According to ML-r2SCAN+rVV10 with HSE06 band edges, the Nb2O5(100)–Tl(0001) interface has a barrier height Φ_Bn of 0.30 eV.